Machine-learning estimates, not calculations

Formula; Theory; Remark; Interfacial work of separation [J/m^2]
R-3m PtCoO2(01-12) on Cmcm Pd3S(111); ML-r2SCAN+rVV10; -; 1.97
zinc-blende ZnTe(110)/orthorhombic FeSe2(101) stack; ML-r2SCAN+rVV10; -; 0.27
tetragonal Ta2Ni(110)/CsCl-type LiTl(110) stack; ML-r2SCAN+rVV10; -; 2.48
tetragonal FePt(001)/tetragonal MgAs4(100) stack; ML-r2SCAN+rVV10; this method failed a lab check: work of separation; 3.27
orthorhombic Sr2Ge(001)/tetragonal La2O2Te(102) stack; ML-r2SCAN+rVV10; -; 0.73
half-Heusler LiZnN(100)/orthorhombic Ba2ZnAs2(010) stack; ML-r2SCAN+rVV10; -; 1.25
tetragonal Ir3Si(110)/C15 NdPt2(110) stack; ML-r2SCAN+rVV10; -; 4.18
cubic Ir(110)/C15 YNi2(110) stack; ML-r2SCAN+rVV10; -; 4.99
Im-3m W(100) on R-3m Pt3Te4(0001); ML-r2SCAN+rVV10; -; 2.46
wurtzite-structured BeO(11−20)–Ba(110) interface; ML-r2SCAN+rVV10; this method failed a lab check: a work of adhesion's change between two substrates; 0.53
Pmmn CuTe(001) on Imm2 SrSi6N8(010); ML-r2SCAN+rVV10; this method failed a lab check: work of separation; 0.28
Fm-3m TiC(100) on Fm-3m Fe3Al(100); ML-r2SCAN+rVV10; -; 3.6
fcc Al(100)/tetragonal Cu2CdSnS4(001) stack; ML-r2SCAN+rVV10; this method failed a lab check: work of separation; 1.02
ruthenium diboride-structured OsB2(110)–Pt3Sn(111) interface; ML-r2SCAN+rVV10; this method has passed no lab check, and failed one on pairs that react; 3.26
fcc Pd(110)/hexagonal MgB2(10-10) stack; ML-r2SCAN+rVV10; -; 4.51
tetragonal Nb5Si3(100)/cubic LuPd(110) stack; ML-r2SCAN+rVV10; -; 2.95
cubic Co2MnSi(110)/hexagonal Be(0001) stack; ML-r2SCAN+rVV10; -; 3.82
tetragonal Cr5B3(112)/orthorhombic Bi2O2S(110) stack; ML-r2SCAN+rVV10; this method failed a lab check: work of separation; 2.76
Zr-terminated aluminium diboride-structured ZrB2(0001)–Pb(001) interface; ML-r2SCAN+rVV10; this method has passed no lab check, and failed one on pairs that react; 2.48
L12 NbRh3(100)/tetragonal Ta2B(001) stack; ML-r2SCAN+rVV10; -; 5.41
Fd-3m YPt2(111) on I4/mmm Y2BiO2(001); ML-r2SCAN+rVV10; -; 3.15
cubic Ir(110)/cubic Li2AgSb(110) stack; ML-r2SCAN+rVV10; this method failed a lab check: work of separation; 3.17
h-YInO3(10-10)/cubic HfPdSn(100) stack; ML-r2SCAN+rVV10; -; 2.31
orthorhombic Ag3Sn(001)/orthorhombic Ca2Si(001) stack; ML-r2SCAN+rVV10; this method failed a lab check: work of separation; 1.35